Estimated by a model fitted to DFT

{"compound": "zincblende silicon carbide", "system": "Sc_C-N_i pair", "method": "ML-predicted HSE06", "binding energy (positive if they attract) (Sc_C(+1) + N_i(0) → Sc_C–N_i(+1)) [eV]": 1.8}